Machine-learning estimates, not calculations

compound & symmetry & system & functional & remark & result \\
\hline
4H-SiC & P63mc & extra N atom between lattice sites as a nearest neighbour of Cl at an interstitial site & ML-HSE06 & shallow levels aren't counted & E(+1/0) − E_VBM 0.99 eV \\
HfZrO4 & Pc & Ta_Hf-Ta_Hf pair, an ordered alloy & ML-HSE06 & shallow levels aren't counted & transition level above valence band (-4/-6) 5.55 eV \\
α-quartz SiO2 & - & single C interstitial paired with a single S atom replacing O at nearest-neighbour distance & ML-predicted HSE06 & shallow levels aren't counted & thermodynamic +1/0 level above the valence band 3.32 eV \\
β-Ga2O3 & - & Fe atom at an interstitial site paired with a Ni_i interstitial & ML-predicted HSE06 & shallow levels aren't counted & +4/+3 level relative to the VBM 1.56 eV \\
bulk 2H-MoS2 & - & 1NN complex of one I atom in place of a host S atom with Cl at a site normally held by S & ML-predicted HSE06 & shallow levels aren't counted & +2/+1 level, VBM-referenced 0.57 eV \\
β-Si3N4 & - & Ga occupying one N site and an interstitial Li atom on neighbouring sites & ML-HSE06 & shallow levels aren't counted & location of ε(+2/+1) above the valence band edge 1.2 eV \\
wurtzite GaN & P63mc & complex of a vacancy on the Ga site and a Li interstitial & surrogate HSE06 & shallow levels aren't counted & (-1/-2) level measured from the valence band maximum 1.47 eV \\
C & Fd-3m & Be occupying one C site adjacent to Li on the C sublattice & estimated HSE06 & shallow levels aren't counted & transition level for +1/0 relative to the VBM 0.68 eV \\
monoclinic ZrO2 & - & Sr on Zr's site next to Ta on Zr's site & estimated HSE06 & shallow levels aren't counted & -1/-2 thermodynamic level (from VBM) 4.95 eV \\
Si-I & - & substitutional Pd on the Si site with one Co atom in an interstitial position as its nearest neighbour & estimated HSE06 & shallow levels aren't counted & +1/0 level, VBM-referenced 0.48 eV \\
bixbyite Y2O3 & - & nearest-neighbor pair of La replacing an Y atom and substitutional Ga on the Y sublattice & estimated HSE06 & shallow levels aren't counted & 0/-2 thermodynamic level (from VBM) 5.05 eV \\
α-Al2O3 & R-3c & Se on O's site next to Sr on Al's site & estimated HSE06 & shallow levels aren't counted & transition level above valence band (+4/+3) 0.4 eV \\